Estimated by a model fitted to DFT

[ML-estimated r2SCAN+rVV10] film of tetragonal MnIr(112) on D0a TaNi3(001): work of interfacial separation = 4.3 J/m^2
[ML-estimated r2SCAN+rVV10] Fm-3m Rh2P(110) on Fm-3m Al(110): work of interfacial separation = 3.32 J/m^2
[ML-estimated r2SCAN+rVV10] Pnma ZrPtGe(101) on P4/mmm CoPt(100): work of interfacial separation = 4.35 J/m^2
[ML-estimated r2SCAN+rVV10] Ga-terminated Ti2GaC(0001) (211 MAX type) covered by Zr(0001) (remark: this method has passed no lab check, and failed one on pairs that react): work of separation (WoS) = 3.68 J/m^2